Approximate values from a learned model for known or invented materials (not calculations).

crystal  symmetry  theory  m*h,∥c [mₑ]
ZrGeTeS3  Pmn2_1  ML-r2SCAN+rVV10  0.90
Hf2SeO3  P-3m1  ML-r2SCAN+rVV10  3.2
Zn2Fe3Ag3Hg4Se12  P-1  ML-r2SCAN+rVV10  1.66
K2BeSe2  Ibam  ML-r2SCAN+rVV10  1.05